These calculated values have been blurred a little, so none is exact.

Q: What is the approximate r²SCAN rigid work of separation for the a-HfO2/crystalline VWN2 interface, with 2 O/nm² at the interface (remark: a learned potential made the glass)? A: 3.21 J/m².
The approximate r2SCAN (VASP, relaxed) result for the change in n-type Schottky barrier height of Sb for Ge in plane 4 (site 3, with 1 Ge and 3 Si as neighbours) at a contact of amorphous Ti0.50(Si,Ge)0.50 on Si0.5Ge0.5, sample 2 is -0.50 eV.
Our approximate PBE0 estimate of the (4+/2+) defect level above the top of the valence band for the vacancy–vacancy complex (V_{O}–V_{O}) in polar orthorhombic hafnium dioxide (Pca21, No. 29) is about 3.79 eV.
Here the Schottky barrier height for electrons for the WGe2/4H-SiC(000-1) interface (remark: this method failed its lab check) is given by approximate r2SCAN with HSE06 band edges as about 2.11 eV.
The change in n-type Schottky barrier height obtained with approximate HSE06+SOC for substitutional Sn on Si site 1 (2 Ge and 2 Si neighbors) in layer 1 of the a-Ti0.50(Si,Ge)0.50/Si0.5Ge0.5 interface (sample 13) is -0.07 eV.
We consider the second structure of the Σ13(320) grain boundary in Mo with substitutional S at both the loose site and the tight site, for which the approximate r2SCAN (Ansatz, relaxing) grain boundary segregation energy per defect is about -2.35 eV.
Approximate r²SCAN formation energy of a vacancy for Ti migration by the vacancy mechanism in W (Im-3m, bcc, on W's site, paired with a vacancy of W): about 3.6 eV.
Modelling In0.3125Al0.6875N/Al0.375Ga0.625N on ZnO(0001) (remark: this method failed a lab check: barrier for holes) with approximate HSE06+SOC, one finds that the ΔE_v (first layer relative to the second layer) is 0.03 eV.
The ΔE_v (film relative to the substrate) obtained with approximate r2SCAN+rVV10 with HSE06 band edges for Y2SiO5(10-1) [C2/c] grown on BeS(111)B [F-43m] is -3.22 eV.
Based on approximate r2SCAN (VASP, relaxed), the change in n-type Schottky barrier height for B_Si at the a-Ti0.50Si0.50/Si contact (plane 3, site 1, 4 Si neighbours, sample 22) is estimated at about 0.57 eV.
For reference, the approximate r²SCAN energy change on moving the impurity from bulk silicon to the interface for substitutional In on Ge or Si sites at the Si0.5Ge0.5/Si(110) interface (incorporated dose: 0.6x10^14 at/cm2) (remark: the alloy is an ordered stand-in) is about -0.2 eV.
Question: For the Au(C) alloy at 500 K, what is the most negative segregation energy in approximate r²SCAN? Answer: about -0.69 eV.
At the approximate r²SCAN level, the (-/2-) defect level above the top of the valence band for the Ti–vacancy complex (Ti_{Hf}–V_{O}) in hafnium dioxide (Pca21, No. 29) is 4.16 eV.
The (+/2-) defect level above the top of the valence band that approximate r²SCAN assigns to the C–Li complex (C_{N}–Li_{Ga}) in wurtzite gallium(III) nitride (remark: C_N–Li_Ga can rearrange into a lower defect) is -0.01 eV.
The approximate r²SCAN metastable (-/2-) defect level above the top of the valence band for the Y–Y complex (Y_{Zr}–Y_{Zr}) in monoclinic zirconium oxide (P21/c, No. 14) is 0.35 eV.
If you need the (0/-) defect level below the bottom of the conduction band for Ge on Al's site next to interstitial H in alpha-Al2O3 (R-3c), approximate HSE gives about 2.5 eV.
